These calculated values have been blurred a little, so none is exact

* C in Fd-3m, O on C's site next to a vacancy of C: approximate HSE06 Fermi-level-dependent binding energy at the valence band's top 4.04 eV
* monoclinic HfO2 in P21/c, nearest-neighbor pair of Sc replacing a Hf atom and a La_Hf substitution: approximate HSE06 (remark: the host may rearrange around La_Hf–Sc_Hf(0)) binding energy for La_Hf(0) + Sc_Hf(0) → La_Hf–Sc_Hf(0) 1.2 eV
* HfZrO4 in Pc, single H interstitial as a nearest neighbour of a single Sr atom replacing Hf, an ordered alloy: approximate HSE06 binding energy (positive if they attract) (Sr_Hf(-2) + H_i(+1) → Sr_Hf–H_i(-1)) 0.64 eV
* α-GaN, P occupying one N site with one Cd atom in place of a host Ga atom as its nearest neighbour: approximate HSE06 (remark: Cd_Ga–P_N can rearrange into a lower defect) fixed-charge binding energy for Cd_Ga(-1) + P_N(0) → Cd_Ga–P_N(-1) -0.02 eV
* c-Si, B_Si-Zn_Si complex: approximate HSE06 binding energy for all-neutral constituents 0.09 eV
* bixbyite In2O3, Sn_In-F_i complex: approximate HSE06 (remark: F_i can rearrange into a lower defect) binding energy (attraction positive) for Sn_In(+1) + F_i(-1) → Sn_In–F_i(0) 0.76 eV
* germanium, B_Ge-Si_Ge pair: approximate HSE06 E_B (neutral) -0.16 eV
* quartz (SiO2) in P3221, C on O's site next to interstitial Cu: approximate HSE06 (remark: C_O–Cu_i(+3) may not be converged; the host may rearrange around C_O–Cu_i(+3)) complex binding energy for total charge +3 -1.66 eV
* InGaZnO4 in P2/m, N on O's site next to a vacancy of Zn, an ordered alloy: approximate HSE06 (remark: the host may rearrange around N_O–v_Zn(0); N_O–v_Zn can rearrange into a lower defect; the host may rearrange around v_Zn(0)) binding energy with pair and constituents neutral 2.66 eV
* 4H-SiC, P on Si's site next to interstitial C: approximate HSE06 binding energy (attraction positive) for P_Si(+1) + C_i(-1) → P_Si–C_i(0) 1.43 eV
* cubic InP in F-43m, Be in place of one In atom next to Be replacing an In atom: approximate HSE06 (remark: the host may rearrange around Be_In–Be_In(0)) binding energy evaluated at the valence band's top 0.46 eV
* 2H-MoS2 in P63/mmc, nearest-neighbor pair of the molybdenum vacancy and niobium in place of one molybdenum atom: approximate HSE06 binding energy of the pair in charge state -1 0.31 eV
* bixbyite Y2O3, complex of Al in place of one Y atom and a missing Y atom: approximate HSE06 (remark: the host may rearrange around Al_Y–v_Y(0)) neutral-state association energy 1.09 eV
* wurtzite AlN, Si at a site normally held by Al adjacent to Y substituting for Al: approximate HSE06 binding energy (positive if they attract) (Si_Al(-1) + Y_Al(0) → Si_Al–Y_Al(-1)) 0.77 eV
* A-La2O3, nearest-neighbor pair of an O interstitial and a H_i interstitial: approximate HSE06 binding energy (positive if they attract) (H_i(+1) + O_i(+1) → H_i–O_i(+2)) -0.21 eV
* monoclinic ZrO2, Ga on Zr's site next to Ti on Zr's site: approximate HSE06 (remark: the host may rearrange around Ga_Zr–Ti_Zr(+2); the host may rearrange around Ga_Zr(+1)) binding energy (positive if they attract) (Ga_Zr(+1) + Ti_Zr(+1) → Ga_Zr–Ti_Zr(+2)) -0.01 eV